Estimates for ideal, clean interfaces

Formula & Method & Remark & Work of separation [J/m2] \\
\hline
Pt(111) on ZnTiO3(0001) (ilmenite structure) & ML-predicted r2SCAN+rVV10 & this method failed a lab check: a work of adhesion's change between two substrates & 1.18 \\
I41md TaP(001) on Fm-3m NiO(100) & ML-predicted r2SCAN+rVV10 & this method failed a lab check: work of separation & 1.77 \\